Output of a DFT surrogate for materials that may not exist:

Calculations on a (112)-oriented surface of Ta2PtSe2 (tantalum platinum selenide) [I4/mmm, No. 139] with ML-r2SCAN+rVV10 yield a vacuum work function of 4.4 eV.
With ML-r2SCAN, we obtain for a-Zr$_{0.66}$Pb$_{0.17}$Sc$_{0.14}$Ti$_{0.03}$O$_{1.76}$ (remark: a learned potential made the glass) a static dielectric constant of 24.
Calculations on Mg22Al2Te7Se4S14 [P3m1] with ML-r2SCAN+rVV10 yield a directionally averaged lattice thermal conductivity κl at room temperature for a monoisotopic composition (Peierls–Boltzmann equation, r2SCAN) of 8 W/mK.
With ML-r2SCAN, we obtain for Sr3Cu4Si4 (strontium copper silicide) [Immm, No. 71] a predicted E_gap of 0.0 eV.